# A fitted model's guesses for known or invented materials (not calculations)

According to ML-r2SCAN+rVV10, LiGdCd10Se4S8 [P1] has a Young's modulus of 41 GPa.
According to ML-r2SCAN+rVV10, Cmcm Hf3AlN(001) on Cc Cu2SiSe3(010) has a shortest distance across of 2.5 Å.